Surrogate-model predictions

When the B_Si substitutional defect as a nearest neighbour of Cu at a site normally held by Si in α-quartz SiO2 [P3221] is calculated with estimated HSE06, the Fermi-level-dependent binding energy at the valence band's top is 0.87 eV.
We ran estimated HSE06 on an extra, interstitial Li atom beside substitutional Ca on the Si sublattice in zircon, ZrSiO4 and found that its charge-conserving binding energy for Ca_Si(0) + Li_i(+1) → Ca_Si–Li_i(+1) is 0.67 eV.
We ran estimated HSE06 on Re substituting for Zr immediately neighbouring the In-on-Zr substitution in monoclinic ZrO2 and found that its binding energy (positive if they attract) (In_Zr(-1) + Re_Zr(-2) → In_Zr–Re_Zr(-3)) is -0.26 eV.
When Pt substituting for Si next to Cr at an interstitial site in diamond cubic Si [Fd-3m] is calculated with surrogate HSE06, the pair binding energy at total charge +1 is 0.85 eV.